## cubic Br1 Na6 O5 V1 [F-43m]
ML-DFT (r2SCAN) results
electronic permittivity by r2SCAN: 2.61

## rhombohedral Ba1 Cl1 F6 P1 [R3m]
ML-hybrid DFT (HSE06) results
electronic permittivity: 2.13

## rhombohedral Ba2 Bi1 O6 Y1 [R-3]
ML-DFT (r2SCAN) results
electronic permittivity: 4.36

## monoclinic As2 Ba3 O8 [C2/m]
ML-hybrid DFT (HSE06) results
electronic permittivity: 3.05

## tetragonal Ag2 Si1 Te4 Zn1 [I-42m]
ML-DFT (r2SCAN) results
electronic permittivity by r2SCAN: 9.6

## C5H12BrNO [P21/m]
ML-DFT (r2SCAN) results
electronic permittivity: 2.50

## triclinic Bi1 Nb1 O6 Ti1 [P-1]
ML-DFT (r2SCAN) results
electronic permittivity by r2SCAN: 5.94

## Y3Cd2GaTe8 [P212121]
ML-DFT (r2SCAN) results
electronic permittivity by r2SCAN: 8.9

## orthorhombic In1 Mg2 N4 P1 [Pmn21]
ML-DFT (r2SCAN) results
electronic permittivity by r2SCAN: 4.63

## RaGeO3 [P63/mmc]
ML-hybrid DFT (HSE06) results
electronic permittivity: 3.67

## AgScSnS4 [Imma]
ML-DFT (r2SCAN) results
electronic permittivity: 8.1

## monoclinic Al1 La1 Se3 [Pm]
ML-r2SCAN and r2SCAN+rVV10 results
electronic permittivity: 6.83

## cubic Li16 O2 S3 Se3 [Pn-3]
ML-DFT (r2SCAN) results
electronic permittivity by r2SCAN: 3.85

## trigonal In2 O5 Sr2 [P32]
ML-DFT (r2SCAN) results
electronic permittivity by r2SCAN: 3.89

## triclinic C16H11N3 [P-1]
ML-DFT (r2SCAN) results
electronic permittivity: 3.38

## orthorhombic Gd1 In3 O8 Si1 [Imm2]
ML-HSE06, on the structure from r2SCAN results
electronic permittivity in HSE06: 3.67

## BiB3O6 [C2]
ML-r2SCANh results
electronic permittivity: 3.16

## orthorhombic Al1 In1 Mg1 O4 [Cmcm]
ML-r2SCANh results
electronic permittivity: 3.29

## rhombohedral Cl8 Cs6 Sr1 [R-3]
ML-hybrid DFT (HSE06) results
electronic permittivity: 2.42

## monoclinic Cs1 S8 Y5 [C2/m]
ML-r2SCAN and r2SCAN+rVV10 results
electronic permittivity: 5.00

## orthorhombic Fe1 Mo1 O4 Zn1 [Imma]
ML-hybrid DFT (HSE06) results
electronic permittivity: 5.18

## Bi2O2ICl [P4/nmm]
ML-DFT (r2SCAN) results
electronic permittivity by r2SCAN: 6.35

## rhombohedral Ca2 H1 I1 N2 Sr2 [R-3m]
ML-HSE06, on the structure from r2SCAN results
electronic permittivity in HSE06: 4.81

## triclinic As1 Cs1 O8 Ti1 W1 [P1]
ML-DFT (r2SCAN) results
electronic permittivity by r2SCAN: 3.34